Approximate values from a learned model.

ML-r2SCAN run on Pr6VAu2S3 (P2/m) finished: plasma frequency = 1.96 eV
ML-r2SCAN with HSE06's shift run on a-Zr32.6Y5.7O37.6N24.1 (remark: a learned potential made the glass; this method failed a lab check) finished: estimated E_Tauc = 3.20 eV